Source of all values: a machine-learned model estimating the named method's output, not calculations or measurements. Some random noise has been added.

Based on ML-predicted r2SCAN+rVV10, the work of separation (relaxed separated slabs minus the joined interface, per unit area, with the impurity on its preferred side) for baddeleyite-type ZrO₂(1̄11) coated with Ir(111), with a sheet density of 6.8e14 fluorine atoms per cm² at the boundary (remark: this method failed a lab check: a work of adhesion's change between two substrates) is estimated at 1.87 J/m².
Turning to RuAl(110)/baddeleyite-type HfO₂(111) with fluorine at a dose of 4.1e14 cm^-2 between film and substrate (remark: not checked against measurements), the ML-predicted r2SCAN work of separation (relaxed, with the impurity staying on whichever surface gives the lower energy) amounts to about 1.35 J/m².
Next is AlF₃(112̄0) covered first with sulfur at an areal density of 10.8 nm^-2 and then with Au(111) (remark: not checked against measurements), where ML-predicted r2SCAN puts the work of separation after relaxation at 0.2 J/m².
The short answer is that the ML-predicted r2SCAN+rVV10 interfacial work of separation (both surfaces relaxed, impurity retained by the one that binds it more strongly) for a layer of Ni(111) on a substrate of RuO₂(110) with an amount of oxygen equivalent to 0.47 ML sandwiched between them (remark: this method has passed no lab check, and failed one on pairs that react) is 1.49 J/m².
ML-predicted r2SCAN+rVV10 predicts the relaxed separation energy per unit area for Cr(110) on baddeleyite-type ZrO₂(111) with 0.25 ML of zirconium trapped beneath the film (remark: this method failed a lab check: a work of adhesion's change between two substrates) to be 1.3 J/m².
The separation energy per unit area (after relaxation, impurity kept on the side that minimizes the energy) that ML-predicted r2SCAN+rVV10 assigns to the In(101)/Ni₂Si(210) boundary decorated with boron at an areal density of 4.0 nm^-2 (remark: this method has passed no lab check, and failed one on pairs that react) is 1.77 J/m².
ML-predicted r2SCAN+rVV10 | the Al(001)/C49-type TiSi₂(001) interface with 0.42 ML of carbon (remark: this method has passed no lab check, and failed one on pairs that react) | impurity-modified work of separation | 1.8 J/m²
System: a film of Au(001) on MgGa₂O₄(001) with 10.1 atoms of zirconium per square nanometre at the interface (remark: this method failed a lab check: a work of adhesion's change between two substrates); functional: ML-predicted r2SCAN+rVV10; relaxed interfacial work of separation: about 2.4 J/m².
For Au(111) on B-terminated TiB₂(0001) with 9.0 hydrogen atoms per square nanometre between them (remark: not checked against measurements), the work of adhesion (energy per area to part the interface into relaxed surfaces, leaving the impurity where the energy is lower) expected from ML-predicted r2SCAN is 0.6 J/m².
ML-predicted r2SCAN puts the relaxed work of separation for the Tl(0001)-on-W₂C(101) interface carrying chlorine at 1.31 monolayer coverage (remark: not checked against measurements) at about 1.35 J/m².
The short answer is that the ML-predicted r2SCAN+rVV10 impurity-modified work of separation for the Zn(0001)/rutile-type TiO₂(110) interface with 9.1e14 carbon atoms per square centimetre (remark: this method failed a lab check: a work of adhesion's change between two substrates) is 1.2 J/m².
For Tl(0001) deposited over 13.5 nitrogen atoms per square nanometre on rock salt-type TaN(110) (remark: this method has passed no lab check, and failed one on pairs that react), we find the ML-predicted r2SCAN+rVV10 work of separation (relaxed separated slabs minus the joined interface, per unit area, with the impurity on its preferred side) to be 0.3 J/m².
